Zr2TiO6 (P321) by ML-r²SCAN => density-of-states mass m_d* for holes 4.8 m₀
I-42d CaGeN2(110) on P42/nmc ZrO2(101) by ML-r²SCAN+rVV10 => interface dipole -1.17 eV